Formula; Symmetry; Functional; Formation energy from the elements [eV per atom]
SrHf₆Sn₃Ge₃H₆Pt₇; C2, no. 5; ML-r2SCAN; -0.82